Approximate values from a learned model

- Ga₁₂AuY₃ [P4/mmm, tetragonal]: ML-DFT-PBEsol modulus of elasticity in shear 32.9 GPa
- melt-quenched amorphous Ge–Sb–Se (31 at.% Ge, 6 at.% Sb and 63 at.% Se): ML-r²SCAN+D3 (remark: a learned potential made the glass) ΔE_f -0.18 eV atom⁻¹
- Au₂Rh₃Bi₃Zn₃La₉ [Im3̄m, cubic]: ML-r²SCAN+rVV10 incompressibility 67 GPa
- Sn19Ge [P4/mmm], (115) surface: ML-DFT (r2SCAN) surface formation energy 0.61 J m⁻²
- CoAl₅B₆O₁₈ (101̄2) [P3̄, trigonal], from the bulk band edges: ML-DFT (r2SCAN) VBM depth below vacuum 8.16 eV
- C7H6Pd5 [P-1]: ML-r²SCAN+rVV10 electron effective mass 1.11 m_0
- ScPt(110) on silica(101) (I4̄2d): ML-r²SCAN+rVV10 with HSE06 band edges (remark: this method failed a lab check) n-type SBH 2.65 eV
- amorphous Sn44Zn26Zr25Ga5 oxide: ML-r²SCAN+rVV10 (remark: a learned potential made the glass) volumetric mass density 6.04 g/cc
- Fm-3m Ir(111) on Fm-3m BaS(100): ML-r²SCAN+rVV10 with HSE06 band edges (remark: this method failed a lab check) n-type SBH 0.82 eV
- SeAl₁₀ [Fd3̄m, cubic]: ML-DFT (r2SCAN) modulus of elasticity in shear 34.2 GPa
- palladium(110) contact to ML gallium selenide: ML-r²SCAN+rVV10 energy per unit area to separate the interface into unrelaxed slabs 1.24 J m⁻²
- SrGe6N8 [Imm2], Ge vacancy: ML-r²SCAN with HSE06 band edges (remark: further charges may be stable) (0/1−) defect level above the top of the valence band 1.81 eV
- platinum(111) contact to ML tin selenide: ML-r²SCAN+rVV10 with HSE06 band edges (remark: this method failed a lab check) n-type SBH 0.87 eV
- Ag(001) on MgCO3(10−14) (calcite structure): ML-r²SCAN+rVV10 with HSE06 band edges n-type SBH 2.45 eV
- UAlBa₂S₆ [P2₁/c, monoclinic]: ML-HSE06, on the structure from r²SCAN ε_∞ 5.98
- Ti₅TlSe₈ [C2/m, monoclinic]: ML-DFT (r2SCAN) modulus of elasticity in shear 33.2 GPa
- melt-quenched amorphous Sn-In-Ga-O (cation ratio Sn:In:Ga = 51:41:8): ML-DFT (r2SCAN) (remark: a learned potential made the glass) static relative permittivity 15.1
- Ru3Al on amorphous ZrO2: ML-DFT (r2SCAN) (remark: a learned potential made the glass; this method failed a lab check) effective metal work function 4.30 eV
- Ga₂Pd₂Rh [C2/c, monoclinic]: ML-DFT (r2SCAN) intraband plasma frequency 4.29 eV
- amorphous Al79Ta21 oxide: ML-r²SCAN with HSE06's shift (remark: a learned potential made the glass; this method failed a lab check) predicted Tauc gap energy E_T 5.08 eV
- melt-quenched amorphous SiSrTaOx (Si:Sr:Ta = 63:27:10): an ML model of a learned potential volumetric mass density 3.49 g/cc
- In₂Mg₂Pb₂LiKSe₈ [C2/m, monoclinic]: ML-DFT (r2SCAN) ΔE_f -1.01 eV atom⁻¹
- AlBaTlF₆ [Imma, orthorhombic]: ML-DFT (r2SCAN) electron effective mass 1.28 m_0
- bilayer CdSe2: ML-r²SCAN+rVV10 (remark: this method failed a lab check) W_sep 0.351 J m⁻²